Approximate values from a learned model (not first-principles results).

VN(100)/ML antimonene junction / ML-r2SCAN+rVV10 with HSE06 band edges (remark: this method failed a lab check) / barrier height Φ$_{Bn}$: 0.4 eV
HfSiS/ML ZrS$_2$ junction / ML-r2SCAN+rVV10 with HSE06 band edges (remark: this method failed a lab check) / barrier height Φ$_{Bn}$: 0.3 eV
Ag(111)/ML Bi$_2$Se$_3$ junction / ML-r2SCAN+rVV10 with HSE06 band edges (remark: this method failed a lab check) / barrier height Φ$_{Bn}$: -0.9 eV
monolayer PtS2 on Ni(111) / ML-r2SCAN+rVV10 with HSE06 band edges (remark: this method failed a lab check) / barrier height Φ$_{Bn}$: 1.2 eV
ZrSiTe/ML ZrSe$_2$ junction / ML-r2SCAN+rVV10 with HSE06 band edges (remark: this method failed a lab check) / barrier height Φ$_{Bn}$: 0.3 eV
TiN(110)/ML α-In$_2$Se$_3$ (octahedral In down) junction / ML-r2SCAN+rVV10 with HSE06 band edges (remark: this method failed a lab check) / barrier height Φ$_{Bn}$: -0.1 eV
In(001)/ML TiS$_3$ junction / ML-r2SCAN+rVV10 with HSE06 band edges (remark: this method failed a lab check) / barrier height Φ$_{Bn}$: 0.2 eV
monolayer BiOI on HfTe2 / ML-r2SCAN+rVV10 with HSE06 band edges (remark: this method failed a lab check) / barrier height Φ$_{Bn}$: 0.0 eV
monolayer ZrNCl on Cd(0001) / ML-r2SCAN+rVV10 with HSE06 band edges (remark: this method failed a lab check) / barrier height Φ$_{Bn}$: 0.1 eV
monolayer BiOI on ZrSiTe / ML-r2SCAN+rVV10 with HSE06 band edges (remark: this method failed a lab check) / barrier height Φ$_{Bn}$: 0.1 eV
NiTe$_2$/ML WSSe (Se side down) junction / ML-r2SCAN+rVV10 with HSE06 band edges (remark: this method failed a lab check) / barrier height Φ$_{Bn}$: 1.2 eV
IrTe$_2$/ML SnS junction / ML-r2SCAN+rVV10 with HSE06 band edges (remark: this method failed a lab check) / barrier height Φ$_{Bn}$: 1.5 eV
ZrC(100)/ML GaTe junction / ML-r2SCAN+rVV10 with HSE06 band edges (remark: this method failed a lab check) / barrier height Φ$_{Bn}$: 0.5 eV
IrTe$_2$/ML α-In$_2$Se$_3$ (tetrahedral In down) junction / ML-r2SCAN+rVV10 with HSE06 band edges (remark: this method failed a lab check) / barrier height Φ$_{Bn}$: 1.0 eV
ZrSiS/ML ZrS$_3$ junction / ML-r2SCAN+rVV10 with HSE06 band edges (remark: this method failed a lab check) / barrier height Φ$_{Bn}$: 0.2 eV
monolayer WSi2N4 on NiAl(110) / ML-r2SCAN+rVV10 with HSE06 band edges (remark: this method failed a lab check) / barrier height Φ$_{Bn}$: 1.6 eV
TaC(100)/ML Bi$_2$Te$_3$ junction / ML-r2SCAN+rVV10 with HSE06 band edges (remark: this method failed a lab check) / barrier height Φ$_{Bn}$: -0.9 eV
NiSi$_2$(110)/ML Sb$_2$Te$_3$ junction / ML-r2SCAN+rVV10 with HSE06 band edges (remark: this method failed a lab check) / barrier height Φ$_{Bn}$: -0.1 eV
monolayer arsenene on Ti(0001) / ML-r2SCAN+rVV10 with HSE06 band edges (remark: this method failed a lab check) / barrier height Φ$_{Bn}$: 1.1 eV
monolayer WSe2 on IrTe2 / ML-r2SCAN+rVV10 with HSE06 band edges (remark: this method failed a lab check) / barrier height Φ$_{Bn}$: 1.2 eV
monolayer MoSe2 on Mo(111) / ML-r2SCAN+rVV10 with HSE06 band edges (remark: this method failed a lab check) / barrier height Φ$_{Bn}$: 0.7 eV
Au(110)/ML HfS$_2$ junction / ML-r2SCAN+rVV10 with HSE06 band edges (remark: this method failed a lab check) / barrier height Φ$_{Bn}$: 0.3 eV
Ag(110)/ML SnS$_2$ junction / ML-r2SCAN+rVV10 with HSE06 band edges (remark: this method failed a lab check) / barrier height Φ$_{Bn}$: 0.1 eV
Cd(0001)/ML MoSSe (S side down) junction / ML-r2SCAN+rVV10 with HSE06 band edges (remark: this method failed a lab check) / barrier height Φ$_{Bn}$: 0.2 eV